Estimates, from a fitted model

Columns: ML-estimated Hill shear modulus [GPa]; ML-estimated bulk modulus [gigapascals]; ML-estimated formation enthalpy [eV/atom]
CoGe₁.₉₄Al₀.₀₆ | 64 140 -0.15
Y4Ti3O12 | 90 182 -3.7
Mg₂.₉₄Zn₀.₀₆Sb₁.₄₉₂₅Bi₀.₄₉₇₅Te₀.₀₁ | 15 42.1 -0.45
ZrCdCo₂Sb₂ | 53 111 -0.41
NaSbF₅.₇₆H₀.₂₄ | 9 15.8 -2.5
Mo₀.₈Cr₀.₂C₀.₉₈ | 220 335 -0.19
Ni₃.₀₄Al₀.₈₈Ta₀.₀₅₆Nb₀.₀₂₄ | 80 182 -0.40
Eu₂W₄O₁₅ | 43 86 -2.6